Within ML-r2SCAN+rVV10, the (010) surface of CsGaS2 (space group C2/c) is found to have an ionization potential of 4.92 eV. the (010) VCsP$_2$ surface (space group Cmce) was studied in ML-r²SCAN, where its ionization potential equals 2.13 eV. the (111) NbBiSr$_2$O$_6$ surface (space group C2/m) was studied in ML-r²SCAN, where its ionization potential equals 5.61 eV. Within ML-r²SCAN, the (3$\bar{2}$$\bar{1}$2) Sc$_6$PbSr$_2$O$_{12}$ surface (space group R$\bar{3}$) is found to have an ionization potential of 4.93 eV. Within ML-r²SCAN, the (110) surface of Al4As3N (space group P-43m) is found to have an ionization potential of 5.44 eV. The (001) surface of CaCu2GeSe4 (space group I-42m) was studied in ML-r²SCAN, where its ionization potential equals 5.36 eV. Within ML-r2SCAN+U, the (010) FeBa$_4$SbI$_8$ surface (space group P2$_1$/c) is found to have an ionization potential of 4.86 eV. the (11$\bar{1}$) La$_3$RbO$_5$ surface (space group C2/m) was studied in ML-r2SCAN+rVV10, where its ionization potential equals 4.18 eV. Within ML-r2SCAN+U+rVV10, the (10$\bar{1}$0) Cd$_2$MgO$_3$ surface (space group P$\bar{3}$m1) is found to have an ionization potential of 6.28 eV. Within ML-r2SCAN+rVV10, the (010) Ga$_2$PtSiS$_6$ surface (space group C2/c) is found to have an ionization potential of 5.91 eV. the (101) OsCa$_2$K$_2$O$_6$ surface (space group C2/m) was studied in ML-r²SCAN, where its ionization potential equals 3.11 eV. the (100) La$_2$CdO$_4$ surface (space group Fd$\bar{3}$m) was studied in ML-r²SCAN, where its ionization potential equals 4.55 eV. The (10-10) surface of LaF3 (space group P63/mmc) was studied in ML-r²SCAN, where its ionization potential equals 8.55 eV. The (103) surface of TlBa2O3Br (space group P4/nmm) was studied in ML-r²SCAN, where its ionization potential equals 4.32 eV. Within ML-r²SCAN, the (100) AlInBaSe$_4$ surface (space group I222) is found to have an ionization potential of 6.21 eV. the (0001) HfF$_2$ surface (space group P6$_3$/mmc) was studied in ML-r2SCAN+D4, where its ionization potential equals 3.90 eV. the (110) Y$_3$CsF$_{10}$ surface (space group Fm$\bar{3}$m) was studied in ML-r²SCAN, where its ionization potential equals 8.28 eV. the (112) AgLaCa$_2$F$_8$ surface (space group I4/mmm) was studied in ML-r²SCAN, where its ionization potential equals 6.13 eV. Within ML-r²SCAN, the (101) Be$_2$Li$_2$Ge$_3$Se$_2$S$_6$ surface (space group P1) is found to have an ionization potential of 5.91 eV. the (100) SnPtS surface (space group P2$_1$3) was studied in ML-r²SCAN, where its ionization potential equals 5.22 eV. the (100) Sr$_2$SiO$_4$ surface (space group P2$_1$/c) was studied in ML-r²SCAN, where its ionization potential equals 4.86 eV. The (0001) surface of KSrBi (space group P63/mmc) was studied in ML-r²SCAN, where its ionization potential equals 2.29 eV. The (0001) surface of Bi2Sr5S8 (space group P-3m1) was studied in ML-r2SCAN+rVV10, where its ionization potential equals 6.40 eV. the (31$\bar{5}$) Sr$_{10}$As$_2$S$_7$ surface (space group C2/m) was studied in ML-r²SCAN, where its ionization potential equals 3.24 eV.